Estimated by a model fitted to DFT

formula, symmetry, system, functional, remark, result
"Hf0.5Zr0.5O2 in hafnia's polar orthorhombic form, with Hf and Zr in alternate (001) planes", -, 1NN complex of Hf at an interstitial site with substitutional Y on the Hf site, ML-estimated HSE06, -, defect-pair binding energy for Y_Hf(-1) + Hf_i(+3) → Y_Hf–Hf_i(+2) 0.73 eV
m-ZrO2, -, Al atom occupying a Zr site paired with a vacancy on the Zr site, ML-HSE06, shallow levels aren't counted, distance of the 0/-1 level below the conduction band 4 eV
bixbyite Y2O3, -, single Cl interstitial adjacent to a vacancy on the Y sublattice, ML-estimated HSE06, -, "complex binding energy, v_Y(0) + Cl_i(0) → v_Y–Cl_i(0) 2.98 eV"
monoclinic HfO2, -, La_Hf-P_Hf complex, ML-predicted HSE06, shallow levels aren't counted, distance of the 0/-2 level below the conduction band 1.35 eV
wurtzite AlN, -, Fe at an Al site paired with a vacancy on the Al site, estimated HSE06, -, Fermi-level-dependent binding energy at the valence band's top -0.23 eV
alpha-Al2O3, R-3c, Nb_Al-Zr_Al complex, ML-HSE06, -, binding energy (attraction positive) for Nb_Al(-2) + Zr_Al(-1) → Nb_Al–Zr_Al(-3) 1.41 eV
cubic Sc2O3, Ia-3, Hf occupying one Sc site as a nearest neighbour of I at a site normally held by O, surrogate HSE06, -, binding energy of the complex formed via Hf_Sc(-1) + I_O(-1) → Hf_Sc–I_O(-2) 0.75 eV
"crystalline InGaZnO4, with Ga and Zn ordered in rows", -, substitutional Fe on the In sublattice beside F at an O site, surrogate HSE06, -, binding energy evaluated at the conduction band's bottom 0.64 eV
4H-SiC, -, nearest-neighbor pair of Pt at a Si site and Cl in place of one Si atom, estimated HSE06, -, binding energy (positive if they attract) (Cl_Si(0) + Pt_Si(-1) → Cl_Si–Pt_Si(-1)) 1.36 eV
bulk 2H-WSe2, -, cadmium atom occupying a tungsten site next to phosphorus on the tungsten site, surrogate HSE06, shallow levels aren't counted, location of ε(-2/-3) above the valence band edge 1.3 eV
zinc-blende InP, F-43m, Cd on In's site next to Cl on P's site, ML-predicted HSE06, -, charge-neutral pair binding energy 1.93 eV
SiGe, F-43m, "migration of interstitial bismuth, ordered zinc-blende, charge -1", surrogate r2SCAN, -, long-range migration barrier 1.31 eV